Estimated by a model fitted to DFT

{"compound": "HfO2", "space_group": "Pca21", "system": "vacancy of O next to interstitial N", "method": "estimated HSE06", "complex binding energy (Fermi level at the host's own trapped hole's level, isolated defects minus complex) [eV]": -0.77}
{"compound": "3C-silicon carbide", "system": "F_i-Va_C complex", "method": "ML-predicted HSE06", "complex binding energy (neutral pair from neutral constituents, isolated defects minus complex) [eV]": 4.18}
{"compound": "monoclinic ordered Hf0.5Zr0.5O2", "space_group": "Pc", "system": "S_O-C_Zr complex, alloy with ordered site occupancy", "method": "ML-predicted HSE06", "complex binding energy (Fermi energy at mid-gap, isolated defects minus complex) [eV]": 2.44}
{"compound": "theta-Al2O3", "space_group": "C2/m", "system": "C on O's site next to W on Al's site", "method": "ML-HSE06", "complex binding energy (C_O^{0} + W_Al^{+2} → (C_O-W_Al)^{+2}, isolated defects minus complex) [eV]": 1.9}
{"compound": "diamond cubic silicon", "space_group": "Fd-3m", "system": "Na_i-Li_i complex", "method": "surrogate HSE06", "complex binding energy (Li_i^{+1} + Na_i^{+1} + 2 e⁻ → (Li_i-Na_i)^{0}, isolated defects minus complex) [eV]": 0}